(11$\bar{2}$2)-oriented GdTaB$_{4}$ surface in No. 191 by ML-LDA => WF 3.75 eV
Si$_{6}$H$_{4}$CsNO$_{3}$ in No. 14, N vacancy by ML-DD-RSH-CAM (remark: further charges may be stable) => charge-state transition level (+/0) referenced to the VBM 2.31 eV
Ba$_{3}$Ga$_{3}$SbGe$_{2}$O$_{14}$ in No. 150 by ML-PBEsol => estimated band gap E$_{g}$ 2.92 eV
Mg$_{2}$TeSe in No. 156, Al at the Mg position by ML-r2SCAN+rVV10 with HSE06 band edges (remark: further charges may be stable) => charge-state transition level (+/0) referenced to the VBM 2.61 eV
HfRh/InAlAs$_{2}$(001) interface by ML-r2SCAN => specific interfacial energy 0.45 J/m2
(100)-oriented NbV$_{2}$Ir surface in No. 40 by ML-r2SCAN => surface energy per unit area 2.92 J/m2
Al in Cmce, (100) surface by ML-r2SCAN => WF 4.32 eV
melt-quenched amorphous gallium-silicon-arsenic-selenium (7 at.% Ga, 17 at.% Si, 14 at.% As and 62 at.% Se) by ML-r2SCAN+D3 (remark: a learned potential made the glass) => estimated gap without tail states 1.97 eV
BaHoAgTe3 in C2/c by ML-r2SCAN+rVV10 => modulus of rigidity (G) 20.2 GPa
CuSCN in P63mc, Si on N's site by ML-r2SCAN with HSE06 band edges (remark: further charges may be stable) => charge-state transition level (0/-) referenced to the VBM 1.51 eV
melt-quenched amorphous germanium-silicon-arsenic-selenium (7 at.% Ge, 11 at.% Si, 33 at.% As and 49 at.% Se) by ML-r2SCAN+D3 (remark: a learned potential made the glass) => formation energy E$_{f}$ -0.13 eV per atom
(110)-oriented FeSb$_{2}$Se$_{4}$ surface in No. 12, from the bulk band edges by ML-r2SCAN => ionization potential 4.76 eV
KRbHf$_{4}$Cu$_{3}$O$_{12}$ in No. 15 by ML-r2SCAN => formation energy from the elements -2.62 eV per atom
AgMnF₆ in P1̄, at 300 K by ML-r2SCAN => κ$_{L}$ (isotopically pure) 3.08 W/(m K)
SrLa$_{2}$Al$_{2}$O$_{7}$ in No. 139, N at the O position by ML-HSE06 (remark: further charges may be stable) => charge-state transition level (0/-) referenced to the VBM 1.84 eV
TiCoB in No. 63 by ML-r2SCAN => modulus of rigidity (G) 150 GPa
melt-quenched amorphous germanium-silicon-selenium (14 at.% Ge, 17 at.% Si and 69 at.% Se) by an ML model of a learned potential => mass density (ρ) 3.39 g/cc
Mn$_{2}$RuGe in No. 44, pair of Ru_Mn and Mn_Ru antisite defects, charge: 0 by ML-r2SCAN => site-exchange energy for two neighboring atoms 0.22 eV
Sr$_{2}$Sc$_{2}$MnCrSi$_{4}$ in No. 119 by ML-r2SCAN => estimated band gap E$_{g}$ 0.00 eV
HfSr3Ga2N2 in Pm by ML-r2SCAN => Drude plasma energy ħΩ_p 2.80 eV
SrMn$_{7}$O$_{12}$ in No. 204, pair of Mn_Sr and Sr_Mn antisite defects, charge: 0 by ML-r2SCAN+U => site-exchange energy for two neighboring atoms 3.21 eV
Ac2La3AuO9 in R3m by ML-HSE06 => high-frequency relative permittivity 4.23
Ta2CoB2 in P4/mbm, (301) surface by ML-r2SCAN+rVV10 => surface energy per unit area 3.70 J/m2
(110)-oriented FrZn(SO$_{4}$)F surface in No. 15, from the bulk band edges by ML-r2SCAN => ionization potential 7.17 eV
amorphous ZrO$_{2}$ with a largely disordered Zr$_{3}$Pd overlayer, with 2 interfacial O atoms per nm² by ML-r2SCAN (remark: a learned potential made the glass; this method failed a lab check) => effective work function (EWF) 3.57 eV
Zn$_{2}$Sb in No. 129, pair of Zn_Sb and Sb_Zn antisite defects, charge: 0 by ML-r2SCAN => site-exchange energy for two neighboring atoms 1.12 eV
(010)-oriented Ga$_{2}$TeS$_{2}$ surface in No. 9 by ML-r2SCAN => ionization potential 5.80 eV
Ca$_{2}$Cu$_{3}$Si$_{2}$Au$_{3}$ in No. 156 by ML-r2SCAN => intrinsic resistivity at 300 K 19.4 μΩ·cm
C$_{12}$H$_{9}$ClN$_{4}$OS in No. 2 by ML-r2SCAN and r2SCAN+rVV10 => total (electronic + ionic) dielectric constant 4.22
Sr$_{6}$La$_{9}$Zn$_{3}$In$_{22}$Sn$_{6}$ in No. 63 by ML-r2SCAN+rVV10 => compression modulus 51.9 GPa
CaInC$_{13}$ in No. 107 by ML-r2SCAN (remark: without LO-TO splitting) => maximum zone-center phonon frequency (no LO-TO splitting) 1648 1/cm
Ba$_{2}$Zr$_{7}$O$_{16}$ in No. 148, Nb at the Zr position by ML-HSE06 (remark: further charges may be stable) => charge-state transition level (0/-) referenced to the VBM 4.70 eV